# Properties predicted by machine learning for known or invented materials

Compound	Theory	Remark	Unrelaxed work of separation [J/m²]
Al₃Os on a-ZrO₂	ML-r²SCAN	a learned potential made the glass	2.30
crystalline iridium mononitride on a-Al₂O₃, with 2 interfacial O atoms per nm²	ML-r²SCAN	a learned potential made the glass	2.02
CuHf on a-ZrO₂	ML-r²SCAN	a learned potential made the glass	3.78
crystalline Hf₃Ti on a-Al₂O₃	ML-r²SCAN	a learned potential made the glass	4.18
crystalline Mo₃Ta on a-HfSiO₄	ML-r²SCAN	a learned potential made the glass	1.85
Cd₃Sn on a-Al₂O₃	ML-r²SCAN	a learned potential made the glass	0.49
crystalline Nb₃VN₄ on a-HfO₂	ML-r²SCAN	a learned potential made the glass	2.02
NiPd on amorphous Al2O3 with 7 O/nm² between them	ML-r²SCAN	a learned potential made the glass	1.91
crystalline Nb₃MoN₄ on a-HfO₂, with 4.5 interfacial O atoms per nm²	ML-r²SCAN	a learned potential made the glass	4.30
crystalline HfNbN₂ on a-ZrO₂	ML-r²SCAN	a learned potential made the glass	1.81
cadmium on a-ZrO₂	ML-r²SCAN	a learned potential made the glass	0.42
Ni3Nb on amorphous HfO2	ML-r²SCAN	a learned potential made the glass	2.35